A machine-learned model estimated all of the following values to approximate the stated functional; they are not calculations or measurements. Some random noise has been added.

Estimated r2SCAN puts the best-site segregation energy for a substitutional C atom at the interface of WSi2 on SiGe(110) (remark: an idealized interface) at -0.9 eV.
Method: estimated r2SCAN; property: interface segregation energy; structure: a single Be atom replacing Si at the interface of Si(001) with an overlayer of Re2P (remark: an idealized interface); value: about -2.1 eV.
System: the Pt_i defect where Be meets Ge(111) (remark: an idealized interface); functional: estimated r2SCAN; interface segregation energy (lowest-energy interface site minus semiconductor bulk site): about -1.0 eV.
The dopant segregation energy (positive if the dopant prefers the semiconductor interior to every interface site) for substitutional C on the Si site at the interface that Si(110) forms with Al (fcc) (remark: an idealized interface), according to estimated r2SCAN, is -1.0 eV.
Our estimated r2SCAN estimate of the segregation energy (energy change on moving the dopant from inside the semiconductor to its most stable interface site) for MoSi2 (MoSi2 type) on Ge(110) with an interstitial Ag atom at the interface (remark: an idealized interface) is about -1.9 eV.
We report the estimated r2SCAN bulk-to-interface transfer energy (dopant energy at the best interface site minus that in the semiconductor) for As at a site normally held by Ge at the plane of contact between alpha-FeSi2 and Ge(001) (remark: an idealized interface) as -1.6 eV.
The estimated r2SCAN prediction for the segregation energy (minimum dopant energy over interface sites minus its energy within the semiconductor) of substitutional Mg located at the Si(001)/TaS2 (relaxed from COD 9007815) boundary (remark: an idealized interface) is -3.18 eV.
[estimated r2SCAN] The segregation energy (final minus initial energy as the dopant leaves the semiconductor interior for the best interface site) for substitutional B at the junction of NiGe (MnP type) and SiGe(110) (remark: an idealized interface) is -0.7 eV.
Question: For the Co interstitial sitting between the GdSi film and the Si(110) surface (remark: an idealized interface), what is the segregation energy (minimum dopant energy over interface sites minus its energy within the semiconductor) in estimated r2SCAN? Answer: -2.6 eV.
This section concerns Ga at a site normally held by Ge located at the Ge(110)/NiB boundary (remark: an idealized interface), whose segregation energy (negative when the best interface site is more stable than a site inside the semiconductor) in estimated r2SCAN is about -0.5 eV.
